Surrogate-model predictions for known or invented materials (not simulated directly).

ordered Hf0.25Zr0.75ScZnN3 (10-10) [P-3, No. 147] / ML-r2SCAN / surface energy 1.76 J m-2
ordered In0.75Al0.25S [C2, No. 5] / ML-r2SCAN+rVV10 / estimated band gap 1.11 eV